| Formula | Space group | Theory | E_coh (SOC) [eV per atom] |
|---|---|---|---|
| orthorhombic Au5Rh2Ca4 | Pmmm | ML-r²SCAN | 4.0 |